Estimated by a model fitted to DFT

We ran ML-estimated r²SCAN+rVV10 on a hexagonal Pt2B(0001)/orthorhombic BaI2(001) stack (remark: this method failed a lab check: work of separation) and found that its work of interfacial separation is 1 J/m^2.